Compound	Space group	Case	Functional	Remark	Result
amorphous Y0.42Fe0.24Ta0.05O0.29	-	-	ML-DFT-r2SCAN	a learned potential made the glass	density 5.8 g/cc
tetragonal intermetallic Zr3Zn2	#123	-	ML-DFT-r2SCAN	-	estimated bandgap 0.0 eV
cubic Rh3Cu3In3Nb2Ti	#216	-	ML-DFT-r2SCAN	-	bulk elastic modulus 170 GPa
orthorhombic intermetallic TaNb3W4	#47	-	ML-DFT-r2SCAN	-	shear modulus G 75 GPa
cubic palladium arsenide (Pd7As)	#225	(100) surface plane	ML-DFT-r2SCAN	-	energy of adsorption of NH3 (r²SCAN meta-GGA) -0.9 eV
Ge(PO4)F	P-1	-	ML-r²SCAN+U	-	hole effective mass 4 m₀
tetragonal RbCs2O3N	#108	-	ML-DFT-r2SCAN	-	E_f -1.1 eV atom⁻¹
Rh3Mo on amorphous HfO2 with 7 O/nm² between them	-	-	ML-DFT-r2SCAN	a learned potential made the glass	work of adhesion Wad for rigid separation 2.4 J m⁻²
Tl(0001) on VC(001) (rock salt structure)	-	-	ML-r²SCAN+rVV10	this method failed a lab check	ideal work of separation 1.0 J m⁻²
hexagonal MoTe2(0001)/RuAs2(010) interface	-	-	ML-r²SCAN+rVV10 with HSE06 band edges	-	valence band offset Ev(MoTe2) − Ev(RuAs2) 0.3 eV
InAlAs2(001) contacted by Hf3Si2	-	-	ML-DFT-r2SCAN	-	interface energy E_int 0.5 J m⁻²
bilayer HfGeTe4	-	-	ML-r²SCAN+rVV10	this method failed a lab check	W_sep 0.35 J m⁻²
cubic intermetallic Sc3Ca	#221	(111) surface plane	ML-r²SCAN+rVV10	-	work function 3.4 eV
orthorhombic AlO4C	#40	(110) surface plane	ML-r²SCAN+rVV10	-	IP 7.9 eV
tetragonal lanthanum calcium oxide (La2CaO4)	#138	(100) surface plane, from the bulk band edges	ML-r²SCAN+U	-	IP 4.7 eV
1L α-In2Se3 (tetrahedral In down)/Pb(100)	-	-	ML-r²SCAN+rVV10 with HSE06 band edges	this method failed a lab check	Schottky barrier to the conduction band 0.2 eV
orthorhombic intermetallic Sc3Ga5	#63	-	ML-DFT-r2SCAN	without LO-TO splitting	maximum zone-center phonon frequency (no LO-TO splitting) 253 1/cm
Pb2O3(100)/BAs(110) stack	-	-	ML-r²SCAN+rVV10	this method failed a lab check	ideal work of separation 1.4 J m⁻²
cubic Zr	#229	isolated Si impurity	ML-DFT-r2SCAN	-	dissolution energy from the elemental solute -1.0 eV
cubic barium vanadium telluride (BaV4Te8)	#216	-	ML-DFT-HSE06	-	estimated bandgap 0.1 eV
junction between Ag0.5K0.5SbO3 and BiScO3 on a (001) K0.5Ag0.5SbO3 substrate	-	-	an ML model of a dielectric-dependent hybrid + SOC	this method failed a lab check	valence band offset Ev(K0.5Ag0.5SbO3) − Ev(BiScO3) -0.5 eV
monoclinic cesium cerium silver sulfide (Cs2CeAg2S4)	#12	-	ML-G0W0@HSE06 with spin-orbit coupling	-	estimated bandgap 2.0 eV
bilayer MgCu3Cl2(OH)6	-	-	ML-r²SCAN+rVV10	this method failed a lab check	W_sep 0.74 J m⁻²
rhombohedral Ti9La24Te19P9Se12	#166	-	ML-r²SCAN+rVV10	-	intraband plasma frequency 1.0 eV